Within ML-r2SCAN, a neutral Cr vacancy in Ti3CrRh2 (Cmmm) (Cr-rich) is found to have an E_form of 1.72 eV.

a-Bi31S54Te15 was studied in ML-r2SCAN+rVV10 (remark: a learned potential made the glass), where its elastic modulus (E) equals 22.3 GPa.

Within ML-r2SCAN, trigonal Li13Nb4Zn6N15 (P3) is found to have an effective mass of holes of 1.92 m0.

In/Be site exchange in cubic BeIn2S4 (Fd-3m) (charge: 0) was studied in ML-r2SCAN, where its formation energy of a close antisite pair equals 0.38 eV.

Within ML-r2SCAN, cubic LiAlSn (F-43m) (temperature: 300) is found to have an average lattice thermal conductivity κ_L at room temperature without isotope scattering (Boltzmann transport equation, r2SCAN) of 15.3 W/m-K.

Sr2YUSi3S15 (P212121) was studied in ML-r2SCAN, where its ε_∞ (r2SCAN) equals 5.54.

cubic TiNiSn(110) on orthorhombic Pd3Te2(010) was studied in ML-r2SCAN+rVV10 (remark: this method failed a lab check), where its work of separation equals 2.60 J/m2.

Within ML-r2SCAN, Ba4EuNi6H12Pd3O7 (I4mm) is found to have an ω_p of 1.57 eV.